Values estimated by a neural network for real and hypothetical materials (not first-principles results):

cubic columbium (Im3̄m), dilute Mo dopant | ML-r²SCAN | solution enthalpy referenced to the pure solute element: -0.3 eV
interface of BaZrO₃ with LaAlₓY₁₋ₓO₃ (x = 0.5), (001) orientation, at the in-plane lattice constant of LaInO₃ | an ML model of a dielectric-dependent hybrid with spin–orbit coupling (remark: this method failed a lab check) | electron barrier from BaZrO₃ into LaAl₀.₅Y₀.₅O₃: 1.7 eV